Estimates for ideal, clean interfaces

- V(110)–FeB-structured ZrSi(111) interface: estimated r2SCAN+rVV10 (remark: this method has passed no lab check, and failed one on pairs that react) work of separation 3.89 J/m²
- Ti$_{3}$AlC$_{2}$(0001)/SrCaSn(100): estimated r2SCAN+rVV10 (remark: this method failed a lab check: work of separation) work of separation 1.53 J/m²
- I4/mcm V5Si3(110) on C2/m Pt3Si(10-1): estimated r2SCAN+rVV10 work of separation 4.4 J/m²
- CrO$_{2}$(101)/CuGaSe$_{2}$(101): estimated r2SCAN+rVV10 (remark: this method failed a lab check: work of separation) work of separation 0.9 J/m²